Estimates, from a fitted model

# ML-estimated forbidden gap [eV]; ML-estimated Debye temperature [kelvin]; ML-estimated static dielectric constant
Ba₁₁C₂N₁₀: 1.74 190 23
Ca₄Ga₅GeS₁₂: 3.23 300 11
NbCu₀.₆Ni₁.₄BO₆: 2.67 520 13
In₄Si₀.₁Ge₀.₉S₄ (Pa3̄): 1.92 220 14
Ag₃Br₅Sn: 2.53 110 15
LiEu₄C₃I₃O₀.₀₆N₅.₉₄: 2.27 220 9
RhS₀.₈P₀.₂O₄F: 2.38 370 6.6
SrTe₂: 1.24 200 12